ML estimates (not simulated directly):

We ran ML-DFT (r2SCAN) on the (011) surface of Ba3Cu2O5 [Immm] and found that its predicted surface bandgap E<sub>g</sub> is 0.52 eV. When a (001) slab of Sr<sub>3</sub>Ge<sub>2</sub>P<sub>4</sub> [#4] is calculated with ML-r²SCAN+rVV10, the predicted surface bandgap E<sub>g</sub> is 0.94 eV.